# Properties predicted by machine learning for materials that may not exist (not calculations)

Calculations on (N2H5)4(V4O12) in No. 2 with ML-r²SCAN+rVV10 shifted to the HSE06 gap yield a refractive index at long wavelengths of 1.83. Calculations on Ba3Mn2MoO9 in P63/mmc with ML-r²SCAN+U shifted to the HSE06 gap yield a refractive index at long wavelengths of 2.43. Calculations on Cs4TlSbCl12 in No. 123 with ML-r²SCAN+rVV10 shifted to the HSE06 gap yield a refractive index at long wavelengths of 1.83. With ML-r²SCAN shifted to the HSE06 gap, we obtain for Y(CN2)F in Cmcm a refractive index at long wavelengths of 1.98. With ML-r²SCAN shifted to the HSE06 gap, we obtain for TlY(SO3)2 in No. 148 a refractive index at long wavelengths of 1.78. With ML-r²SCAN+U+rVV10 shifted to the HSE06 gap, we obtain for TlFe(SO4)2 in No. 148 a refractive index at long wavelengths of 1.82. With ML-r²SCAN shifted to the HSE06 gap, we obtain for Sr2LaYCu2Se7 in No. 2 a refractive index at long wavelengths of 2.73. With ML-r²SCAN shifted to the HSE06 gap, we obtain for La2PtO4 in Cmce a refractive index at long wavelengths of 2.38. With ML-r²SCAN shifted to the HSE06 gap, we obtain for Sr3ZnTi5O14 in No. 4 a refractive index at long wavelengths of 2.03. Calculations on Rb2Li2CeSe3S in No. 1 with ML-r²SCAN+rVV10 shifted to the HSE06 gap yield a refractive index at long wavelengths of 2.22. Calculations on Cs2HgTe in Fm-3m with ML-r²SCAN+rVV10 shifted to the HSE06 gap yield a refractive index at long wavelengths of 2.46. With ML-r²SCAN shifted to the HSE06 gap + SOC, we obtain for SrLuInS4 in No. 11 a refractive index at long wavelengths of 2.34. With ML-r²SCAN shifted to the HSE06 gap, we obtain for KSbTa2O8 in No. 4 a refractive index at long wavelengths of 1.92. Calculations on Bi4S5Br2 in No. 165 with ML-r²SCAN shifted to the HSE06 gap yield a refractive index at long wavelengths of 3.00. Calculations on Tb6IrBr10 in No. 2 with ML-r²SCAN+rVV10 shifted to the HSE06 gap yield a refractive index at long wavelengths of 2.72. Calculations on Sr4ZnO5 in P212121 with ML-r²SCAN shifted to the HSE06 gap yield a refractive index at long wavelengths of 1.85.